{"formula": "Ga0.5625In0.4375As/Al0.5Ga0.5As0.375Sb0.625 heterostructure, strained to GaAs (110)", "xc": "ML-HSE06 with spin–orbit coupling", "remark": "this method failed a lab check", "band offset CBM(Al0.5Ga0.5As0.375Sb0.625) − CBM(In0.4375Ga0.5625As) [eV]": 0.34}
{"formula": "InAs/In0.0625Al0.3125Ga0.625As heterostructure, strained to InP (110)", "xc": "ML-HSE06 with spin–orbit coupling", "remark": "this method failed a lab check", "band offset CBM(In0.0625Al0.3125Ga0.625As) − CBM(InAs) [eV]": 0.39}
{"formula": "Ge0.3125Si0.6875/Sn0.09375Ge0.90625 heterostructure, strained to Ge (110)", "xc": "ML-HSE06 with spin–orbit coupling", "remark": "this method failed a lab check", "band offset CBM(Ge0.90625Sn0.09375) − CBM(Si0.6875Ge0.3125) [eV]": 0.14}
{"formula": "GaAs/In0.3125Al0.25Ga0.4375As on In0.84Al0.16As(001)", "xc": "ML-HSE06 with spin–orbit coupling", "remark": "this method failed a lab check", "band offset CBM(In0.3125Al0.25Ga0.4375As) − CBM(GaAs) [eV]": 0.15}
{"formula": "Al0.875Ga0.125As/GaAs0.6875P0.3125 on Al0.5625Ga0.4375As(001)", "xc": "ML-HSE06 with spin–orbit coupling", "remark": "this method failed a lab check", "band offset CBM(GaAs0.6875P0.3125) − CBM(Al0.875Ga0.125As) [eV]": -0.01}
{"formula": "GaAs/GaSb heterostructure, strained to GaSb (001)", "xc": "ML-HSE06 with spin–orbit coupling", "remark": "this method failed a lab check", "band offset CBM(GaSb) − CBM(GaAs) [eV]": 0.76}
{"formula": "Ga0.5625In0.4375As/In0.6875Ga0.3125As0.875Sb0.125 heterostructure, strained to In0.875Al0.125As (001)", "xc": "ML-HSE06 with spin–orbit coupling", "remark": "this method failed a lab check", "band offset CBM(In0.6875Ga0.3125As0.875Sb0.125) − CBM(In0.4375Ga0.5625As) [eV]": -0.06}
{"formula": "Cd0.8125Mg0.1875S0.125Te0.875/Mg0.3125Cd0.6875Te heterostructure, strained to CdTe (001)", "xc": "ML-HSE06 with spin–orbit coupling", "remark": "this method failed a lab check", "band offset CBM(Cd0.6875Mg0.3125Te) − CBM(Cd0.8125Mg0.1875S0.125Te0.875) [eV]": 0.28}
{"formula": "In0.625Ga0.375As0.1875P0.8125/InP heterostructure, strained to In0.235Ga0.765As (001)", "xc": "ML-HSE06 with spin–orbit coupling", "remark": "this method failed a lab check", "band offset CBM(InP) − CBM(In0.625Ga0.375As0.1875P0.8125) [eV]": -0.07}
{"formula": "In0.3125Ga0.6875As/InP on AlAs0.75P0.25(001)", "xc": "ML-HSE06 with spin–orbit coupling", "remark": "this method failed a lab check", "band offset CBM(InP) − CBM(In0.3125Ga0.6875As) [eV]": 0.13}
{"formula": "InSb0.125As0.875/Al0.3125Ga0.6875As0.625Sb0.375 heterostructure, strained to InP (001)", "xc": "ML-HSE06 with spin–orbit coupling", "remark": "this method failed a lab check", "band offset CBM(Al0.3125Ga0.6875As0.625Sb0.375) − CBM(InAs0.875Sb0.125) [eV]": 0.82}
{"formula": "In0.1875Al0.8125As0.1875P0.8125/Mg0.625Zn0.375Te heterostructure, strained to MgS (110)", "xc": "ML-HSE06 with spin–orbit coupling", "remark": "this method failed a lab check", "band offset CBM(Zn0.375Mg0.625Te) − CBM(In0.1875Al0.8125As0.1875P0.8125) [eV]": 0.24}
{"formula": "Zn0.125Mg0.875S0.6875Te0.3125/In0.6875Ga0.3125As0.6875P0.3125 heterostructure, strained to In0.25Ga0.75As (001)", "xc": "ML-HSE06 with spin–orbit coupling", "remark": "this method failed a lab check", "band offset CBM(In0.6875Ga0.3125As0.6875P0.3125) − CBM(Zn0.125Mg0.875S0.6875Te0.3125) [eV]": -0.99}
{"formula": "Ge0.40625Si0.59375/Si0.75Ge0.125Sn0.125 heterostructure, strained to Si0.5Ge0.5 (001)", "xc": "ML-HSE06 with spin–orbit coupling", "remark": "this method failed a lab check", "band offset CBM(Si0.75Ge0.125Sn0.125) − CBM(Si0.59375Ge0.40625) [eV]": -0.03}
{"formula": "Ga0.4375Al0.5625As/Ge0.96875Si0.03125 heterostructure, strained to Si0.40625Ge0.59375 (001)", "xc": "ML-HSE06 with spin–orbit coupling", "remark": "this method failed a lab check", "band offset CBM(Si0.03125Ge0.96875) − CBM(Al0.5625Ga0.4375As) [eV]": -0.11}
{"formula": "Ga0.75In0.25As/MgSe0.625S0.375 heterostructure, strained to InP (110)", "xc": "ML-HSE06 with spin–orbit coupling", "remark": "this method failed a lab check", "band offset CBM(MgS0.375Se0.625) − CBM(In0.25Ga0.75As) [eV]": 1.01}
{"formula": "Al0.6875Ga0.3125Sb/AlAs0.375Sb0.625 on GaSb(001)", "xc": "ML-HSE06 with spin–orbit coupling", "remark": "this method failed a lab check", "band offset CBM(AlAs0.375Sb0.625) − CBM(Al0.6875Ga0.3125Sb) [eV]": -0.28}
{"formula": "Al0.4375Ga0.5625As0.9375Sb0.0625/AlSb0.75As0.25 heterostructure, strained to GaAs (001)", "xc": "ML-HSE06 with spin–orbit coupling", "remark": "this method failed a lab check", "band offset CBM(AlAs0.25Sb0.75) − CBM(Al0.4375Ga0.5625As0.9375Sb0.0625) [eV]": -0.34}
{"formula": "Ga0.75In0.25As/In0.375Al0.625As0.25Sb0.75 heterostructure, strained to InP (110)", "xc": "ML-HSE06 with spin–orbit coupling", "remark": "this method failed a lab check", "band offset CBM(In0.375Al0.625As0.25Sb0.75) − CBM(In0.25Ga0.75As) [eV]": 0.80}
{"formula": "Ge0.78125Si0.21875/Sn0.0625Si0.9375 heterostructure, strained to Ge0.9Sn0.1 (001)", "xc": "ML-HSE06 with spin–orbit coupling", "remark": "this method failed a lab check", "band offset CBM(Si0.9375Sn0.0625) − CBM(Si0.21875Ge0.78125) [eV]": -0.55}
{"formula": "In0.75Ga0.25As0.625P0.375/In0.25Al0.75As on AlAs0.25Sb0.75(001)", "xc": "ML-HSE06 with spin–orbit coupling", "remark": "this method failed a lab check", "band offset CBM(In0.25Al0.75As) − CBM(In0.75Ga0.25As0.625P0.375) [eV]": 0.76}
{"formula": "GaSb0.8125As0.1875/GaSb heterostructure, strained to GaAs (001)", "xc": "ML-HSE06 with spin–orbit coupling", "remark": "this method failed a lab check", "band offset CBM(GaSb) − CBM(GaAs0.1875Sb0.8125) [eV]": 0.00}
{"formula": "GaP0.3125As0.6875/InP heterostructure, strained to GaAs (001)", "xc": "ML-HSE06 with spin–orbit coupling", "remark": "this method failed a lab check", "band offset CBM(InP) − CBM(GaAs0.6875P0.3125) [eV]": -0.31}
{"formula": "In0.375Ga0.625As0.875Sb0.125/Hg0.5625Zn0.4375Se on GaAs(001)", "xc": "ML-HSE06 with spin–orbit coupling", "remark": "this method failed a lab check", "band offset CBM(Hg0.5625Zn0.4375Se) − CBM(In0.375Ga0.625As0.875Sb0.125) [eV]": -0.58}
{"formula": "InSb0.5As0.5/In0.125Al0.0625Ga0.8125As heterostructure, strained to GaAs (001)", "xc": "ML-HSE06 with spin–orbit coupling", "remark": "this method failed a lab check", "band offset CBM(In0.125Al0.0625Ga0.8125As) − CBM(InAs0.5Sb0.5) [eV]": 0.37}
{"formula": "Mg0.5Cd0.5Te/CdTe0.875Se0.125 heterostructure, strained to CdSe (001)", "xc": "ML-HSE06 with spin–orbit coupling", "remark": "this method failed a lab check", "band offset CBM(CdSe0.125Te0.875) − CBM(Cd0.5Mg0.5Te) [eV]": -0.61}
{"formula": "Al0.875Ga0.125As0.0625P0.9375/GaAs heterostructure, strained to GaP (001)", "xc": "ML-HSE06 with spin–orbit coupling", "remark": "this method failed a lab check", "band offset CBM(GaAs) − CBM(Al0.875Ga0.125As0.0625P0.9375) [eV]": 0.46}
{"formula": "Ga0.125In0.875Sb/Mg0.4375Hg0.5625Te heterostructure, strained to InSb (001)", "xc": "ML-HSE06 with spin–orbit coupling", "remark": "this method failed a lab check", "band offset CBM(Hg0.5625Mg0.4375Te) − CBM(In0.875Ga0.125Sb) [eV]": 0.29}
{"formula": "Cd0.3125Hg0.6875S/Ga0.0625In0.9375As heterostructure, strained to In0.375Ga0.625As (001)", "xc": "ML-HSE06 with spin–orbit coupling", "remark": "this method failed a lab check", "band offset CBM(In0.9375Ga0.0625As) − CBM(Hg0.6875Cd0.3125S) [eV]": 0.41}
{"formula": "Ga0.0625In0.9375As/Al0.9375In0.0625P heterostructure, strained to GaAs (001)", "xc": "ML-HSE06 with spin–orbit coupling", "remark": "this method failed a lab check", "band offset CBM(In0.0625Al0.9375P) − CBM(In0.9375Ga0.0625As) [eV]": 0.42}
{"formula": "AlSb0.875As0.125/Ga0.1875Al0.8125As heterostructure, strained to GaAs (110)", "xc": "ML-HSE06 with spin–orbit coupling", "remark": "this method failed a lab check", "band offset CBM(Al0.8125Ga0.1875As) − CBM(AlAs0.125Sb0.875) [eV]": 0.41}
{"formula": "Hg0.0625Mg0.9375S0.6875Se0.3125/In0.125Al0.4375Ga0.4375P heterostructure, strained to GaAs (001)", "xc": "ML-HSE06 with spin–orbit coupling", "remark": "this method failed a lab check", "band offset CBM(In0.125Al0.4375Ga0.4375P) − CBM(Hg0.0625Mg0.9375S0.6875Se0.3125) [eV]": -0.08}